Surrogate-model predictions

Compound & Space group & System & Functional & Binding energy for Fermi level at the valence band maximum (positive = bound) [eV] \\
\hline
4H-SiC & P6$_{3}$mc & nitrogen–beryllium defect pair (N$_\text{C}$–Be$_\text{i}$) & estimated HSE06 & -1.11 \\